Compound; Symmetry; Functional; Result
ThCu2Bi6O8I2Cl6; I4/mmm; ML-HSE06+D3; estimated Eg 1.45 eV
RhCs2OCl5; Cmcm; ML-r2SCAN+rVV10 and HSE06; high-frequency relative permittivity 3.24